Calculated results with some random noise added

| compound | space group | case | theory | remark | result |
|---|---|---|---|---|---|
| alpha-Al2O3 | R-3c | C atom occupying an O site | approximate HSE06 | C_O(+4) may not be converged | transition level below conduction band (+4/+3) 6.91 eV |
| 4H-SiC | - | Be at a Si site | approximate HSE06 | - | -1/-2 thermodynamic level below the CBM 2.25 eV |
| HfZrO4 | Pc | complex of an Al_Hf substitution and substitutional Y on the Hf sublattice, an ordered alloy | approximate HSE06 | the host may rearrange around Al_Hf–Y_Hf(0) | transition level below conduction band (0/-2) 4.29 eV |
| α-quartz SiO2 | - | complex of one Mg atom in place of a host Si atom and a single P atom replacing Si at nearest-neighbour separation | approximate HSE06 | the host may rearrange around Mg_Si–P_Si(-3); Mg_Si–P_Si(-3) may not be converged | -1/-3 transition level relative to the CBM (downward) 0.09 eV |